Predictions of a model fitted to DFT for possibly hypothetical materials (not first-principles results)

SiSe<sub>2</sub>(110) (Ibam) covered by Y<sub>2</sub>O<sub>3</sub>(110) (Ia-3) | ML-r2SCAN+rVV10 with HSE06 band edges | valence offset (film less substrate) 0.2 eV
Fm-3m LiF(100) on P42/mnm SnO2(101) | ML-r2SCAN+rVV10 with HSE06 band edges | valence offset (film less substrate) -2.4 eV
YScO<sub>3</sub>(100) (Pnma) covered by KPrO<sub>2</sub>(10-14) (R-3m) | ML-r2SCAN+rVV10 with HSE06 band edges (remark: 4f levels left out) | valence offset (film less substrate) 0.5 eV
Sb<sub>2</sub>S<sub>3</sub>(100) (Pnma) covered by La<sub>2</sub>SiO<sub>5</sub>(100) (P2<sub>1</sub>/c) | ML-r2SCAN+rVV10 with HSE06 band edges | valence offset (film less substrate) -1.6 eV
SrO<sub>2</sub>(001) (I4/mmm) covered by SrCaGe(001) (Pnma) | ML-r2SCAN+rVV10 with HSE06 band edges | valence offset (film less substrate) 3.2 eV
Cu<sub>2</sub>HgSiTe<sub>4</sub>(110) (I-42m) covered by BiI<sub>3</sub>(01-12) (R-3) | ML-r2SCAN+rVV10 with HSE06 band edges | valence offset (film less substrate) -1.4 eV
CuGaSe<sub>2</sub>(101) (I-42d) covered by MgF<sub>2</sub>(100) (P4<sub>2</sub>/mnm) | ML-r2SCAN+rVV10 with HSE06 band edges | valence offset (film less substrate) -6.1 eV
BaTiO<sub>3</sub>(100) (P4mm) covered by InAs(110) (F-43m) | ML-r2SCAN+rVV10 with HSE06 band edges | valence offset (film less substrate) 2.5 eV
BaF<sub>2</sub>(110) (Fm-3m) covered by InP(110) (F-43m) | ML-r2SCAN+rVV10 with HSE06 band edges | valence offset (film less substrate) 5.1 eV
LaScO<sub>3</sub>(100) (Pnma) covered by Sb<sub>2</sub>S<sub>3</sub>(100) (Pnma) | ML-r2SCAN+rVV10 with HSE06 band edges | valence offset (film less substrate) 1.7 eV
Ga<sub>2</sub>Se<sub>3</sub>(010) (Cc) covered by KF(100) (Fm-3m) | ML-r2SCAN+rVV10 with HSE06 band edges | valence offset (film less substrate) -3.7 eV
InSb(110) (F-43m) covered by HfO<sub>2</sub>(100) (P4<sub>2</sub>/nmc) | ML-r2SCAN+rVV10 with HSE06 band edges | valence offset (film less substrate) -3.7 eV